Throughout this document, values are a machine-learned model's estimates of what the named functional would produce, not calculations or measurements. Some random noise has been added.

For reference, the ML-estimated r2SCAN dopant segregation energy for In on a host lattice site sitting between the Nb film and the Ge(001) surface (remark: an idealized interface) is -0.9 eV.
Entry for CaF2(111) (fluorite structure) coated with Ir(001), with 6.9e14 atoms/cm² of N at the boundary (remark: not checked against measurements): ML-estimated r2SCAN impurity-modified work of separation = 0.09 J/m².
We report the ML-estimated HSE06 incremental interstitial binding energy for the defect in Ge made by adding an extra F atom between lattice sites to the vacancy-centred C4V cluster (remark: all defects neutral) as 1.8 eV.
Here the segregation energy per atom (most stable interface position minus a position inside the semiconductor) for the C_i defect at the TiIr3 (relaxed from COD 1523588)/Si(001) interface (remark: an idealized interface) is given by ML-estimated r2SCAN as -3.46 eV.
The dopant segregation energy that ML-estimated r2SCAN assigns to substitutional Zn on the Si site at the junction of Ta (bcc) and Si(110) (remark: an idealized interface) is about -1.38 eV.
In the case of the dopant-decorated vacancy BGa2V in germanium (remark: all defects neutral), the overall binding energy from ML-estimated HSE06 is 1.02 eV.
The ML-estimated r2SCAN functional places the interface segregation energy (lowest-energy interface site minus semiconductor bulk site) for Nb3Ge on Si(111) with a single C interstitial at the interface (remark: an idealized interface) at -3.8 eV.
At the ML-estimated HSE06 level, the neutral-pair binding energy (positive when the pair is more stable than its separate neutral parts) for an interstitial Zn atom and the Ag_i defect in adjacent positions in the SiGe, ordered as zinc blende (the real alloy is random) lattice is 1.0 eV.
Our ML-estimated r2SCAN estimate of the relaxed adhesion energy (work per area to split the interface, minimized over which surface keeps the impurity) for the CoAl(110)/Mo-ended A15-type Mo3Si(001) stack with 10.5 atoms/nm² of Cl between the layers (remark: not checked against measurements) is about 0.6 J/m².
As for C on a host lattice site at an interface site in the Zn/Ge(001) stack (remark: an idealized interface), the segregation energy (negative when the best interface site is more stable than a site inside the semiconductor) with ML-estimated r2SCAN comes out at -0.2 eV.
Using ML-estimated HSE06, we find that the pair binding strength (energy by which the neutral pair lies below its separate neutral constituents) for a substitutional Sb atom in the first coordination shell of one Al atom in place of a host Ge atom in germanium is 1.2 eV.
For reference, the ML-estimated r2SCAN bulk-to-interface segregation energy for the Zr5Si3/Si(111) interface with one N atom in an interstitial position (remark: an idealized interface) is -2.8 eV.
Evaluating the separation energy per unit area (after relaxation, impurity kept on the side that minimizes the energy) for Pd(111) on CaO(110) (rock salt structure) with Ti at a dose of 7.7e14 cm^-2 where the two meet (remark: this method failed a lab check: a work of adhesion's change between two substrates) with ML-estimated r2SCAN+rVV10 gives 2.4 J/m2.
The table lists the ML-estimated HSE06 binding energy (energy released when two neutral defects form a neutral pair) for the nearest-neighbour pair of an extra W atom between lattice sites and Pd at an interstitial site in anatase TiO2 as 0.7 eV.
In ML-estimated r2SCAN+rVV10, the work of adhesion (energy per area to part the interface into relaxed surfaces, leaving the impurity where the energy is lower) associated with the interface between Nb(110) and MgO(001) (rock salt structure) containing 8.5 C atoms per square nanometre (remark: this method failed a lab check: a work of adhesion's change between two substrates) is 0.89 J/m².
Turning to the 1NN complex of a single Sc atom replacing Al with one As atom in place of a host O atom in α-Al2O3, the ML-estimated HSE06 pair binding strength (energy by which the neutral pair lies below its separate neutral constituents) amounts to 0.0 eV.
